## Ta6W3Mo in P21/m
ML-r²SCAN results
lowest unscreened intraband plasma energy over electric-field directions: 5.14 eV

## orthorhombic Zr3PdP in Cmcm, No. 63
ML-r²SCAN results
lowest unscreened intraband plasma energy over electric-field directions: 2.18 eV

## orthorhombic Sr3PtP4 in Immm, No. 71
ML-r²SCAN results
lowest unscreened intraband plasma energy over electric-field directions: 0.84 eV

## orthorhombic Ba4Pt2Bi in Pmm2, No. 25
ML-r²SCAN results
lowest unscreened intraband plasma energy over electric-field directions: 1.27 eV

## trigonal Sc2Cu4BSi in P-3m1, No. 164
ML-r²SCAN results
lowest unscreened intraband plasma energy over electric-field directions: 2.92 eV

## tetragonal GdSc12Ga3Sn3N4 in P4/nmm, No. 129
ML-r²SCAN results
lowest unscreened intraband plasma energy over electric-field directions: 1.09 eV

## rhombohedral Li4IrGa2 in R-3m, No. 166
ML-r²SCAN results
lowest unscreened intraband plasma energy over electric-field directions: 3.99 eV

## monoclinic Ti6Ru6OsAl in C2/m, No. 12
ML-r²SCAN results
lowest unscreened intraband plasma energy over electric-field directions: 2.86 eV

## tetragonal SrCu2GaSi in I4mm, No. 107
ML-r²SCAN results
lowest unscreened intraband plasma energy over electric-field directions: 5.38 eV

## rhombohedral Ge2Ru2Pt3Rh in R-3m, No. 166
ML-r²SCAN results
lowest unscreened intraband plasma energy over electric-field directions: 3.78 eV

## trigonal Hf5Zr2Ga3O18 in P-3, No. 147
ML-r²SCAN results
lowest unscreened intraband plasma energy over electric-field directions: 0.51 eV

## rhombohedral Ta5Ti2Fe12W5 in R3, No. 146
ML-r²SCAN results
lowest unscreened intraband plasma energy over electric-field directions: 2.32 eV

## tetragonal Ba2Pt3TlSb4 in P-4m2, No. 115
ML-r2SCAN+rVV10 results
lowest unscreened intraband plasma energy over electric-field directions: 2.26 eV

## tetragonal Sn2WMn3 in P4/mmm, No. 123
ML-r²SCAN results
lowest unscreened intraband plasma energy over electric-field directions: 1.92 eV

## tetragonal Ba5Cu2Hf in I4/mcm, No. 140
ML-r²SCAN results
lowest unscreened intraband plasma energy over electric-field directions: 1.49 eV

## Sc6Ge3SeTe2 in C2/m
ML-r²SCAN results
lowest unscreened intraband plasma energy over electric-field directions: 2.04 eV

## Be3CoP4Pd6 in Ibam
ML-r²SCAN results
lowest unscreened intraband plasma energy over electric-field directions: 2.77 eV

## trigonal Sr5Ga4CuAgPd6 in P-3m1, No. 164
ML-r²SCAN results
lowest unscreened intraband plasma energy over electric-field directions: 2.48 eV

## orthorhombic CoZr2Ga2 in Cmc21, No. 36
ML-r²SCAN results
lowest unscreened intraband plasma energy over electric-field directions: 1.86 eV

## orthorhombic LaRh6Ga6 in Immm, No. 71
ML-r²SCAN results
lowest unscreened intraband plasma energy over electric-field directions: 2.44 eV

## tetragonal TiPt5Zn2 in I4/mmm, No. 139
ML-r²SCAN results
lowest unscreened intraband plasma energy over electric-field directions: 3.39 eV

## Pd20Te7 in R-3
ML-r2SCAN+rVV10 results
lowest unscreened intraband plasma energy over electric-field directions: 2.18 eV

## hexagonal MnPd3B2 in P6422, No. 181
ML-r²SCAN results
lowest unscreened intraband plasma energy over electric-field directions: 2.58 eV

## V8MoRu2 in C2/m
ML-r²SCAN results
lowest unscreened intraband plasma energy over electric-field directions: 4.64 eV

## orthorhombic Ti3Mo5 in Imm2, No. 44
ML-r²SCAN results
lowest unscreened intraband plasma energy over electric-field directions: 4.44 eV

## tetragonal CoRhO2 in P4mm, No. 99
ML-r²SCAN results
lowest unscreened intraband plasma energy over electric-field directions: 0.68 eV

## rhombohedral CaAu4CuGe2 in R-3m, No. 166
ML-r²SCAN results
lowest unscreened intraband plasma energy over electric-field directions: 2.68 eV

## La3YAl3SiRh2 in Pm
ML-r²SCAN results
lowest unscreened intraband plasma energy over electric-field directions: 2.19 eV

## tetragonal Nb2Ge2Au in P4/mbm, No. 127
ML-r²SCAN results
lowest unscreened intraband plasma energy over electric-field directions: 2.76 eV

## trigonal Li2Ca6Ga4Si3Sn9Au16 in P3m1, No. 156
ML-r²SCAN results
lowest unscreened intraband plasma energy over electric-field directions: 2.15 eV

## Zn3Mg4Sn2 in P-1
ML-r²SCAN results
lowest unscreened intraband plasma energy over electric-field directions: 5.79 eV

## orthorhombic GaZn14Si in Amm2, No. 38
ML-r²SCAN results
lowest unscreened intraband plasma energy over electric-field directions: 6.23 eV